* VTiTa₂In₃ in P6̄m2: ML-r2SCAN N(EF) 0.566 per eV per atom
* Mg3Ru2Si2 in C2/m: ML-r2SCAN N(EF) 0.400 per eV per atom
* Mn₄Nb₂Co₉As in Immm: ML-r2SCAN N(EF) 0.397 per eV per atom
* Ni₂PdZn₃ in P4/mmm: ML-r2SCAN N(EF) 0.285 per eV per atom